# Estimates from a network trained on simulations (not first-principles results)

Compound & Symmetry & Theory & Mean interband ε″ (800–2500 nm) \\
\hline
Ga4Cu2La3 & No. 12 & ML-DFT (r2SCAN) & 35.4 \\
Ni2Fe7Nb2Ti4As4 & No. 127 & ML-DFT (r2SCAN) & 37.0 \\